{"formula": "monoclinic Cs2UCl5F", "sg": "Cm, #8", "xc": "ML-r2SCAN+U shifted to the HSE06 gap", "direct absorption at 589 nm [per μm]": 0}
{"formula": "tetragonal CdSnP2", "sg": "I-42d, #122", "case": "Sn-site Al", "xc": "ML-r2SCAN+rVV10 with HSE06 band edges", "remark": "further charges may be stable", "transition level below conduction band (0/-1) [eV]": 1.2}
{"formula": "tetragonal SrAg2PdS4", "sg": "I-42m, #121", "xc": "ML-DFT (r2SCAN)", "resistivity times mean free path along best axis [×10⁻¹⁶ Ω m²]": 30}
{"formula": "FrSrP2S7", "sg": "C2", "xc": "ML-r2SCAN+rVV10 shifted to the HSE06 gap", "efficiency of an ideal solar cell 0.5 μm thick by direct absorption [%]": 3}
{"formula": "cubic KCd13", "sg": "Fm-3c, #226", "case": "neutral missing Cd atom, at the Cd-rich extreme", "xc": "ML-DFT (r2SCAN)", "change of net moment [μB]": 0.0}
{"formula": "trigonal RbMnPuO6", "sg": "P312, #149", "xc": "ML-r2SCAN shifted to the HSE06 gap", "onset of direct absorption at 10 per μm [eV]": 3.1}
{"formula": "triclinic ThCr3Ag7Te4Se6", "sg": "P-1, #2", "xc": "ML-r2SCAN+rVV10", "elastic constant (C12) [GPa]": 40}
{"formula": "Si21SnGe2C24", "sg": "P63mc", "xc": "ML-r2SCAN shifted to the HSE06 gap", "refractive index at long wavelengths": 2.6}
{"formula": "film of NiAl (110) on N-ended Ti3AlN (001) (antiperovskite type)", "xc": "ML-r2SCAN+rVV10", "remark": "this method failed a lab check", "contact angle [degrees]": 67}
{"formula": "RbF (100) with a PdHg (101) overlayer", "xc": "ML-r2SCAN+rVV10 with HSE06 band edges", "remark": "this method failed a lab check", "hole barrier [eV]": 4.4}
{"formula": "orthorhombic SrCoAl2", "sg": "Cmcm, #63", "xc": "ML-DFT (r2SCAN)", "colour CIELAB (L*)": 73}
{"formula": "rhombohedral Na6Mg8O11", "sg": "R3, #146", "xc": "ML-DFT (r2SCAN)", "zero point energy [meV/atom]": 63}
{"formula": "monoclinic NbAs2S", "sg": "C2/m, #12", "xc": "ML-DFT (r2SCAN)", "absorption of a small sphere in water (400 to 700 nm) [μm²/μm³]": 11}
{"formula": "orthorhombic Fe3Cu16Te21Pt3Pb7", "sg": "Imm2, #44", "xc": "ML-DFT (r2SCAN)", "size of the spin polarisation at Fermi level [%]": 1}
{"formula": "tetragonal Y2MnRuSi2", "sg": "P-4m2, #115", "xc": "ML-DFT (r2SCAN)", "log moment slope with log volume": 0.7}
{"formula": "orthorhombic La2NiPb", "sg": "Amm2, #38", "xc": "ML-DFT (r2SCAN)", "interband ε2 (0.75 eV)": 36}
{"formula": "cubic HfTiRhPd", "sg": "F-43m, #216", "xc": "ML-DFT (r2SCAN)", "sunlight absorbed by an opaque piece [%]": 39}
{"formula": "Ni2Te3", "sg": "C2/m", "xc": "ML-r2SCAN+rVV10", "cohesive energy with spin-orbit coupling [eV/atom]": 3.4}
{"formula": "rhombohedral TlBaBiTeO6", "sg": "R-3, #148", "xc": "ML-r2SCAN+rVV10", "vibrational free energy (100 K) [meV/atom]": 46}
{"formula": "amorphous Hf51Zn18Ti17Ta14 oxide", "xc": "ML-r2SCAN with HSE06's shift", "remark": "a learned potential made the glass; this method failed a lab check", "refractive index at 633 nm": 2.14}
{"formula": "orthorhombic Ca2MgTe3", "sg": "Immm, #71", "xc": "ML-DFT (r2SCAN)", "vibrational free energy (1000 K) [meV/atom]": -475}
{"formula": "Na2HfF6", "sg": "P-62m", "xc": "ML-DFT (r2SCAN)", "largest longitudinal d [pC/N]": 6}
{"formula": "hexagonal MoFeSn", "sg": "P-62m, #189", "xc": "ML-DFT (r2SCAN)", "size of the spin polarisation at Fermi level [%]": 0}
{"formula": "HfTeSe4", "sg": "P4/mmm", "xc": "ML-r2SCAN+rVV10", "vibrational free energy (200 K) [meV/atom]": -9}
{"formula": "orthorhombic La2CuAlS5", "sg": "Cmc2_1, #36", "xc": "ML-DFT (r2SCAN)", "strongest infrared line [cm-1]": 256}
{"formula": "monoclinic Ga2ZrO3", "sg": "P2_1/c, #14", "xc": "ML-DFT (r2SCAN)", "interband ε2 (0.75 eV)": 5}
{"formula": "monoclinic CdAsO4", "sg": "C2/c, #15", "xc": "ML-DFT (r2SCAN)", "vibrational free energy (600 K) [meV/atom]": -58}
{"formula": "rhombohedral ordered CdSe0.75S0.25", "sg": "R3m, #160", "xc": "ML-DFT (r2SCAN)", "Debye temperature of the mean phonon frequency [K]": 258}
{"formula": "hexagonal CaMgGa4", "sg": "P-6m2, #187", "xc": "ML-DFT (r2SCAN)", "hydrostatic bulk modulus [GPa]": 57}
{"formula": "hexagonal I14AlSi", "sg": "P-6m2, #187", "xc": "ML-DFT (r2SCAN)", "interband ε2 (1.5 eV)": 0.6}
{"formula": "tetragonal ThTeS", "sg": "I4/mmm, #139", "xc": "ML-DFT (r2SCAN)", "least unscreened plasma energy over polarisations [eV]": 0.6}
{"formula": "Na2LaYBi2Pt2", "sg": "F-43m", "xc": "ML-r2SCAN+rVV10", "density [g/cm³]": 9}